At the ML-HSE06+SOC level, the GaAs/Zn0.875Cd0.125S0.3125Se0.6875 heterojunction on a (001) GaAs substrate (remark: this method failed a lab check) shows an Ev(GaAs) - Ev(Zn0.875Cd0.125S0.3125Se0.6875) of 1.01 eV.
At the ML-HSE06+SOC level, the Hg0.6875Zn0.3125S0.6875Te0.3125/In0.8125Al0.1875As0.125P0.875 heterojunction on a (001) In0.875Al0.125As substrate (remark: this method failed a lab check) shows an Ev(Hg0.6875Zn0.3125S0.6875Te0.3125) - Ev(In0.8125Al0.1875As0.125P0.875) of 0.09 eV.
According to ML-HSE06+SOC, the ZnxCd1−xSe (x = 0.1875)/InxAl1−xP (x = 0.0625) heterojunction on a (001) CdSe substrate (remark: this method failed a lab check) has an Ev(Zn0.1875Cd0.8125Se) - Ev(In0.0625Al0.9375P) of -0.41 eV.
At the ML-HSE06+SOC level, the Ge/In0.625Al0.375As0.375Sb0.625 heterojunction on a (001) GaAs substrate (remark: this method failed a lab check) shows an Ev(Ge) - Ev(In0.625Al0.375As0.375Sb0.625) of -0.22 eV.